Estimated by a model fitted to DFT

* R-3m YOF(0001) on P-3m1 CaMg2As2(0001): ML-predicted r2SCAN+rVV10 work of separation 0.45 J/m2
* Cmcm CaAg(111) on P63/mmc Hf(10-11): ML-predicted r2SCAN+rVV10 work of separation 2.24 J/m2